Machine-learning estimates, not calculations

Calculations on the Na₃P (0001)/SrMg₂As₂ (0001) interface with ML-estimated r²SCAN+rVV10 yield a work of separation of 0.75 J/m2. With ML-estimated r²SCAN+rVV10, we obtain for the Pd (110)/AlP (100) interface (remark: this method failed a lab check: work of separation) a work of separation of 3.57 J/m2. Calculations on the NiB (010)/LuRh₂ (100) interface with ML-estimated r²SCAN+rVV10 yield a work of separation of 3.33 J/m2. Calculations on Cmc21 Bi2SiO5(100) on Fm-3m CdF2(110) with ML-estimated r²SCAN+rVV10 yield a work of separation of 1.26 J/m2. With ML-estimated r²SCAN+rVV10, we obtain for the Sc (0001)/rhombohedral MoB2-type MoB₂ (011̄2) interface (remark: this method has passed no lab check, and failed one on pairs that react) a work of separation of 4.16 J/m2. Calculations on P63/mcm Sc5Ge3(0001) on P63/mmc Ti2GaN(0001) with ML-estimated r²SCAN+rVV10 yield a work of separation of 3.6 J/m2. With ML-estimated r²SCAN+rVV10, we obtain for the CuPd (110)/rock salt-type HfN (110) interface (remark: this method has passed no lab check, and failed one on pairs that react) a work of separation of 3.69 J/m2. With ML-estimated r²SCAN+rVV10, we obtain for the Zr₂Ni (110)/YZn (100) interface a work of separation of 3.07 J/m2. Calculations on the Ta (110)/Cu₂ZnGeSe₄ (101) interface with ML-estimated r²SCAN+rVV10 (remark: this method failed a lab check: work of separation) yield a work of separation of 3.21 J/m2. Calculations on the TaNi₂ (112)/Pd₃Sn (100) interface with ML-estimated r²SCAN+rVV10 yield a work of separation of 4.54 J/m2. With ML-estimated r²SCAN+rVV10, we obtain for the TmTl (111)/BaO₂ (001) interface (remark: this method failed a lab check: work of separation) a work of separation of 2.53 J/m2. With ML-estimated r²SCAN+rVV10, we obtain for the NbIr₃ (110)/Ag (111) interface a work of separation of 3.1 J/m2. With ML-estimated r²SCAN+rVV10, we obtain for the Ca (111)/Zr-terminated orthorhombic perovskite-type SrZrO₃ (010) interface (remark: this method failed a lab check: a work of adhesion's change between two substrates) a work of separation of 1.2 J/m2. With ML-estimated r²SCAN+rVV10, we obtain for the RuO₂ (110)/LaCuO₂ (011̄2) interface (remark: this method failed a lab check: work of separation) a work of separation of 1.86 J/m2. With ML-estimated r²SCAN+rVV10, we obtain for the Ti₆Ge₅ (010)/Ag₂ZnSnS₄ (001) interface (remark: this method failed a lab check: work of separation) a work of separation of 1.43 J/m2. With ML-estimated r²SCAN+rVV10, we obtain for Ga(010) on Al-ended V2AlC(0001) (211 MAX structure) (remark: this method has passed no lab check, and failed one on pairs that react) a work of separation of 2.07 J/m2.